Estimates for ideal, clean interfaces

- As2O5(100) covered by cubic CdSe(100): estimated r2SCAN+rVV10 work per unit area to separate the interface into two free surfaces 1.32 J m⁻²
- TaB2(10-11) covered by CrO2(100): estimated r2SCAN+rVV10 work per unit area to separate the interface into two free surfaces 2.16 J m⁻²
- AlInAs2(001) [zincblende (100)] covered by NaCl(100): estimated r2SCAN+rVV10 work per unit area to separate the interface into two free surfaces 0.26 J m⁻²
- Ca3WO6(010) covered by Zr5Al3C(10-10): estimated r2SCAN+rVV10 (remark: this method failed a lab check: work of separation) work per unit area to separate the interface into two free surfaces 2.21 J m⁻²